# Estimates from a network trained on simulations for known or invented materials (not first-principles results)

crystal  symmetry  method  result
Y3RhSi6O18  P3  ML-r²SCAN  energy of cohesion 6.48 eV atom⁻¹
Cd₂CoTiO₆  P2₁/c  ML-r2SCAN+U  negative ratio of transverse to axial strain 0.312
Ca₂Pr₃CoSb₄  P6₃/mmc  ML-r²SCAN  lowest plasmon energy 13.7 eV
Cu₃HgTi₄O₁₂  Im3̄  ML-r2SCAN+U  magnon bandwidth W 10.2 meV